Output of a DFT surrogate for known or invented materials (not simulated directly).

[ML-DFT (r2SCAN)] tetragonal Ba2Cu3ZnAu4 (space group P-4m2, no. 115): resistivity times mean free path = 18 ×10⁻¹⁶ Ω m²
[ML-DFT (r2SCAN)] BaBe12Zn (space group Fm-3c): resistivity times mean free path = 29 ×10⁻¹⁶ Ω m²
[ML-DFT (r2SCAN)] Lu3V2Ge3 (space group Cmcm): resistivity times mean free path = 52 ×10⁻¹⁶ Ω m²
[ML-DFT (r2SCAN)] rhombohedral Ca3La3Cu8Pd2Au3 (space group R3m, no. 160): resistivity times mean free path = 20 ×10⁻¹⁶ Ω m²